Machine-learning estimates, not calculations

interface between Pt (001) and TaN-terminated Ta2N (11−21) by ML-predicted r2SCAN+rVV10 (remark: this method has passed no lab check, and failed one on pairs that react) -> ideal work of separation (W_sep) 5.37 J/m^2
Zn2SnO4 (010) [spinel (110)] on CsGeI3 (11-20) by ML-predicted r2SCAN+rVV10 -> separation work 0.46 J/m^2
HfSi (210) on TiGa3 (101) by ML-predicted r2SCAN+rVV10 -> separation work 2.57 J/m^2
Zr5Al3C (0001) on tetragonal MoO2 (100) by ML-predicted r2SCAN+rVV10 -> separation work 2.85 J/m^2
Fd-3m LaRu2(111) on P-62m Pd2Si(11-21) by ML-predicted r2SCAN+rVV10 -> separation work 2.94 J/m^2
Bi2Ru2O7 (110) on ferroelectric orthorhombic HfO2 (110) by ML-predicted r2SCAN+rVV10 (remark: this method failed a lab check: work of separation) -> separation work 2.97 J/m^2
ThGe (100) on ZnF2 (100) by ML-predicted r2SCAN+rVV10 (remark: this method failed a lab check: work of separation) -> separation work 1.44 J/m^2
R-3m Sb2Te3(0001) on I41/a CaZnF4(001) by ML-predicted r2SCAN+rVV10 -> separation work 0.27 J/m^2
Pm-3m PrCd(100) on Fm-3m CaO(100) by ML-predicted r2SCAN+rVV10 (remark: this method failed a lab check: work of separation) -> separation work 0.81 J/m^2
MoSi2 (110) on ZrB2 (10-11) by ML-predicted r2SCAN+rVV10 -> separation work 3.63 J/m^2
Ni2Si (101) on CrB (010) by ML-predicted r2SCAN+rVV10 -> separation work 4.54 J/m^2
AuSn (0001) on tetragonal MoO2 (100) by ML-predicted r2SCAN+rVV10 -> separation work 0.74 J/m^2
ZrW2 (111) on LuS (100) by ML-predicted r2SCAN+rVV10 -> separation work 2.5 J/m^2
Fm-3m ZrN(100) on P6/mmm SrAg5(11-21) by ML-predicted r2SCAN+rVV10 -> separation work 1.48 J/m^2
Fm-3m BaO(100) on I41/a SrMoO4(001) by ML-predicted r2SCAN+rVV10 -> separation work 0.68 J/m^2
hexagonal NbN (10-12) on VFeSb (100) by ML-predicted r2SCAN+rVV10 (remark: this method failed a lab check: work of separation) -> separation work 4.02 J/m^2
HfMo2 (100) on ScGe (111) by ML-predicted r2SCAN+rVV10 -> separation work 3.43 J/m^2
Ru (10-10) on Mo2B (211) by ML-predicted r2SCAN+rVV10 -> separation work 5.7 J/m^2
Pmc21 ScAlN2(010) [wurtzite (10-10)] on R-3m RbPrSe2(0001) by ML-predicted r2SCAN+rVV10 -> separation work 0.48 J/m^2
I41/amd WB(001) on Fd-3m Lu2Ti2O7(100) by ML-predicted r2SCAN+rVV10 (remark: this method failed a lab check: work of separation) -> separation work 1.16 J/m^2
TeO3 (0001) on Na3P (0001) by ML-predicted r2SCAN+rVV10 -> separation work 2.88 J/m^2
NaTmS2 (0001) on CsPbF3 (110) by ML-predicted r2SCAN+rVV10 -> separation work 0.42 J/m^2
Ti3AlN (100) on V3B2 (100) by ML-predicted r2SCAN+rVV10 -> separation work 4.53 J/m^2
Ni5Ge3 (100) on Co2AlSi2 (11-20) by ML-predicted r2SCAN+rVV10 -> separation work 3.27 J/m^2